Surrogate-model predictions

## P63/mmc Zn(0001) on Pm-3m HfIr3(100)
ML-predicted r²SCAN+rVV10 results
work of separation: 4.1 J/m²

## Im-3m W(110) on Cmc21 Si2N2O(010)
ML-predicted r²SCAN+rVV10 results
remark: this method failed a lab check: work of separation
work of separation: 2.6 J/m²

## Ac(100) on a tetragonal PbTiO3(100) substrate
ML-predicted r²SCAN+rVV10 results
remark: this method failed a lab check: work of separation
work of separation: 2.8 J/m²

## PtTe2(0001) on a Tl2PtCl6(111) substrate
ML-predicted r²SCAN+rVV10 results
remark: this method failed a lab check: work of separation
work of separation: 0.4 J/m²

## Zr2Ni(110) on a Sr3P2O8(0001) substrate
ML-predicted r²SCAN+rVV10 results
remark: this method failed a lab check: work of separation
work of separation: 1.5 J/m²

## Al(111) on a NaNO3(10-11) substrate
ML-predicted r²SCAN+rVV10 results
remark: this method failed a lab check: work of separation
work of separation: 0.4 J/m²

## ZrRu(110) on an InGaO3(10-12) substrate
ML-predicted r²SCAN+rVV10 results
remark: this method failed a lab check: work of separation
work of separation: 3.3 J/m²

## Mo(110) on a Cu(100) substrate
ML-predicted r²SCAN+rVV10 results
work of separation: 4.3 J/m²

## NiB(010) on a BaMoO3(111) substrate
ML-predicted r²SCAN+rVV10 results
work of separation: 2.8 J/m²

## Pd3Sn(110) on a ZrGeO4(112) substrate
ML-predicted r²SCAN+rVV10 results
remark: this method failed a lab check: work of separation
work of separation: 1.5 J/m²

## ZnSiAs2(110) on a Na3OCl(110) substrate
ML-predicted r²SCAN+rVV10 results
work of separation: 0.7 J/m²

## LuRh2(110) on a NiSi3P4(102) substrate
ML-predicted r²SCAN+rVV10 results
remark: this method failed a lab check: work of separation
work of separation: 3.2 J/m²